Estimates for ideal, clean interfaces

[estimated r2SCAN+rVV10] hexagonal Ni3N(11-21)/hexagonal YCu5(10-10) junction: W_sep = 3.66 J/m^2
[estimated r2SCAN+rVV10] C2/m NbSb2(10-1) on C2/c CaGa4O7(100) (remark: this method failed a lab check: work of separation): W_sep = 0.99 J/m^2
[estimated r2SCAN+rVV10] hexagonal MoC(10-10)/orthorhombic V3B4(110) junction: W_sep = 4.69 J/m^2
[estimated r2SCAN+rVV10] orthorhombic BaTiO3(100)/orthorhombic BaZnOS(010) junction: W_sep = 0.61 J/m^2
[estimated r2SCAN+rVV10] P63/mmc NiSb(0001) on Pnma PtSi(011): W_sep = 3.1 J/m^2
[estimated r2SCAN+rVV10] Cmcm LaRh(010) on Pm-3n Nb3Pt(100): W_sep = 2.9 J/m^2
[estimated r2SCAN+rVV10] P63/mcm Sc5Ge3(10-10) on Cmce Ga(100): W_sep = 2.37 J/m^2
[estimated r2SCAN+rVV10] WC-type MoP(10-10)/cubic MgAu(110) junction: W_sep = 2.06 J/m^2
[estimated r2SCAN+rVV10] R32 Ni3Se2(10-11) on P63/mmc AuSn(10-10): W_sep = 1.02 J/m^2
[estimated r2SCAN+rVV10] fluorite-type DyH2(111)/cubic Laves phase YPt2(111) junction: W_sep = 2.48 J/m^2
[estimated r2SCAN+rVV10] rock-salt TbAs(100)/B1 NaI(100) junction (remark: this method failed a lab check: work of separation): W_sep = 0.34 J/m^2
[estimated r2SCAN+rVV10] rhombohedral LaCuO3(11-20)/L12 VIr3(110) junction: W_sep = 3.88 J/m^2
[estimated r2SCAN+rVV10] L12 VIr3(100)/cubic LaMg2(100) junction: W_sep = 3.96 J/m^2
[estimated r2SCAN+rVV10] hexagonal Tc(0001)/orthorhombic Y4C5(100) junction: W_sep = 2.16 J/m^2
[estimated r2SCAN+rVV10] tetragonal CuAu(101)/hexagonal ScB2(11-20) junction: W_sep = 3.29 J/m^2
[estimated r2SCAN+rVV10] orthorhombic NiSi(001)/cubic KBr(100) junction (remark: this method failed a lab check: work of separation): W_sep = 0.42 J/m^2
[estimated r2SCAN+rVV10] fluorite-type PtIn2(111)/cubic YP(100) junction: W_sep = 1.2 J/m^2
[estimated r2SCAN+rVV10] trigonal Co2AlSi2(0001)/hexagonal MoS2(0001) junction (remark: this method failed a lab check: work of separation): W_sep = 0.37 J/m^2
[estimated r2SCAN+rVV10] B2 TbMg(100)/rhombohedral Sr3P2O8(0001) junction (remark: this method failed a lab check: work of separation): W_sep = 1.19 J/m^2
[estimated r2SCAN+rVV10] cubic YP(100)/hexagonal WC(10-11) junction: W_sep = 2.12 J/m^2
[estimated r2SCAN+rVV10] L12 NbIr3(111)/cubic CdTe(100) junction (remark: this method failed a lab check: work of separation): W_sep = 1.97 J/m^2
[estimated r2SCAN+rVV10] AlB2-type ThNi2(10-10)/monoclinic HgCdO2(11-1) junction (remark: this method failed a lab check: work of separation): W_sep = 4.25 J/m^2
[estimated r2SCAN+rVV10] cubic YP(100)/antifluorite Li2O(111) junction (remark: this method failed a lab check: work of separation): W_sep = 0.48 J/m^2
[estimated r2SCAN+rVV10] Fm-3m Mg2Ge(110) on P31c Si3N4(10-10): W_sep = 1.79 J/m^2
[estimated r2SCAN+rVV10] Au(001) on HfGeO4(112) (scheelite structure) (remark: this method failed a lab check: a work of adhesion's change between two substrates): W_sep = 1.04 J/m^2
[estimated r2SCAN+rVV10] monoclinic TaSe3(10-1)/tetragonal Sn(110) junction: W_sep = 0.36 J/m^2
[estimated r2SCAN+rVV10] bcc Nb(100)/WC-type MoP(10-11) junction: W_sep = 4.3 J/m^2
[estimated r2SCAN+rVV10] tetragonal TiAl3(001)/cubic CaSe(100) junction (remark: this method failed a lab check: work of separation): W_sep = 0.79 J/m^2
[estimated r2SCAN+rVV10] cubic YMg(100)/tetragonal TiAl3(101) junction: W_sep = 2.75 J/m^2
[estimated r2SCAN+rVV10] hexagonal NdGa2(10-11)/α-Ga(001) junction: W_sep = 1.86 J/m^2
[estimated r2SCAN+rVV10] P4/mmm PdHg(101) on Im-3m Mo(100): W_sep = 3.23 J/m^2
[estimated r2SCAN+rVV10] tetragonal AgLaOS(102)/cubic GeTe(110) junction: W_sep = 0.62 J/m^2